Q: What does ML-MS2 give for BaPd4Ti (space group Pnma)?
A: The estimated bandgap is 0.00 eV.

Q: What does ML-r2SCAN+rVV10 with HSE06 band edges give for a missing tellurium atom in Al3Te5 (space group Pmma, No. 51) (remark: further charges may be stable)?
A: The E(0/-) - E_VBM is 0.87 eV.

Task: estimate the ML-DFT (r2SCAN) result for Cd2PbNpO6 (space group C2/m).
Answer: me* 5.2 m0

Task: estimate the ML-DFT (r2SCAN) result for amorphous Fe-Zr-Ti-C (35 at.% Zr, 14 at.% Ti and 9 at.% C, balance Fe) (remark: a learned potential made the glass).
Answer: mass density 6.64 g/cm3

Task: estimate the ML-DFT (r2SCAN) result for LiMg6AlO8 (space group Fm-3m, No. 225).
Answer: static dielectric constant 10.2

Q: What does ML-r2SCAN with hybrid band edges give for GaN covered by amorphous Si0.6Al0.4O1.1N0.47 (remark: a learned potential made the glass; this method failed a lab check)?
A: The conduction-edge offset (Si0.6Al0.4O1.1N0.47 minus GaN) is 3.10 eV.

Q: What does ML-HSE06 on a learned potential's paths give for Sr migration by the vacancy mechanism in Sr20Sb6Te5As4 (space group P-1) (charge: 2, path: the easiest)?
A: The migration barrier is 0.90 eV.

Task: estimate the ML-DFT (r2SCAN) result for amorphous In63S19Ge18 oxide (remark: a learned potential made the glass).
Answer: total dielectric constant (electronic + ionic) 12.2

Q: What does ML-DFT (r2SCAN) give for KGa(SeO3)2 (space group Pnma, No. 62)?
A: The hole effective mass is 3.8 m0.

Q: What does ML-DFT (r2SCAN) give for Sr3YZnO4 (space group P6_3/mmc, No. 194)?
A: The incompressibility is 89 GPa.

Q: What does ML-DFT (r2SCAN) give for the (100) facet of TiMnIn2 (space group Fm-3m, No. 225)?
A: The workfunction is 4.08 eV.

Task: estimate the ML-DFT (r2SCAN) result for the (021) facet of ZrIrP (space group Pnma, No. 62).
Answer: r2SCAN-calculated fluorine adsorption energy ΔE_F -2.22 eV